Estimates from a network trained on simulations

formula & space group & functional & hole DOS effective mass [m_0] \\
\hline
InSiS & P$\bar{3}$c1 & ML-r2SCAN+rVV10 & 1.11 \\
Mg$_{5}$Hg$_{9}$MnSi$_{9}$O$_{33}$ & P$\bar{6}$ & ML-r2SCAN+U & 8.2 \\
Ac2TeO6 & P212121 & ML-r²SCAN & 12.3 \\
BaTiGeO$_{5}$ & C2/c & ML-r²SCAN & 6.4 \\
C$_{6}$H$_{12}$CaNiO$_{12}$ & C2/c & ML-r2SCAN+U+rVV10 & 7.7 \\
C$_{7}$H$_{13}$FeBrO$_{9}$ & P$\bar{1}$ & ML-r2SCAN+U+rVV10 & 13.6 \\
Tl$_{3}$Si$_{2}$H$_{18}$C$_{8}$I & R3 & ML-r2SCAN+rVV10 & 7.5 \\
C$_{8}$H$_{8}$Ag$_{2}$N$_{6}$O$_{7}$Se & Cc & ML-r2SCAN+rVV10 & 10.7 \\